Learned estimates of DFT results for materials that may not exist (not first-principles results).

Within ML-r2SCAN meta-GGA, La7In8Co13Cu5 in #140 is found to have a bulk elastic modulus of 83 GPa.

Cr2CoB2 in #65 was studied in ML-r2SCAN meta-GGA, where its bulk elastic modulus equals 240 GPa.

Within ML-r2SCAN meta-GGA, NaBeP in #194 is found to have a bulk elastic modulus of 56 GPa.

Within ML-r2SCAN+rVV10, BaLaZn2As2 in #58 is found to have a bulk elastic modulus of 58 GPa.

Within ML-r2SCAN meta-GGA, HoMn2Mg2 in #139 is found to have a bulk elastic modulus of 51 GPa.

Within ML-r2SCAN+rVV10, CuAl2GeC2O4F12 in #53 is found to have a bulk elastic modulus of 50 GPa.

Within ML-r2SCAN meta-GGA, Ti2Zr2N in #123 is found to have a bulk elastic modulus of 143 GPa.

NiIr6PdRh4W4 in #160 was studied in ML-r2SCAN meta-GGA, where its bulk elastic modulus equals 326 GPa.

Within ML-r2SCAN+rVV10, C19H17N in #4 is found to have a bulk elastic modulus of 11 GPa.

Ra4Sr2Ni3Bi3N3 in #71 was studied in ML-r2SCAN meta-GGA, where its bulk elastic modulus equals 46 GPa.

Within ML-r2SCAN meta-GGA, HfZr2InB in P4/mmm is found to have a bulk elastic modulus of 128 GPa.

Within ML-DFT (PBEsol), Mo2P in #129 is found to have a bulk elastic modulus of 250 GPa.

Sr3BiZr4 in #1 was studied in ML-r2SCAN+rVV10, where its bulk elastic modulus equals 37 GPa.

Within ML-r2SCAN meta-GGA, Na4BSn4O12 in #24 is found to have a bulk elastic modulus of 93 GPa.

Sr7NiRu8F48 in #1 was studied in ML-r2SCAN meta-GGA, where its bulk elastic modulus equals 34 GPa.

Within ML-r2SCAN meta-GGA, CrV2O6 in #15 is found to have a bulk elastic modulus of 73 GPa.

Within ML-r2SCAN meta-GGA, CaOsS3 in #6 is found to have a bulk elastic modulus of 75 GPa.

Mo3GaC2 in #166 was studied in ML-r2SCAN meta-GGA, where its bulk elastic modulus equals 246 GPa.

Within ML-r2SCAN meta-GGA, Ta3NbMn4Ru8Sb8 in #59 is found to have a bulk elastic modulus of 158 GPa.

CaYIr4 in P-31m was studied in ML-r2SCAN meta-GGA, where its bulk elastic modulus equals 192 GPa.

Ag4Sn7Te16 in #166 was studied in ML-r2SCAN+rVV10, where its bulk elastic modulus equals 38 GPa.

SrTa6O16 in #8 was studied in ML-r2SCAN meta-GGA, where its bulk elastic modulus equals 187 GPa.

Within ML-r2SCAN+rVV10, RbLuCdSe3 in Cmcm is found to have a bulk elastic modulus of 29 GPa.

Ce2O2Se in #164 was studied in ML-r2SCAN+rVV10, where its bulk elastic modulus equals 100 GPa.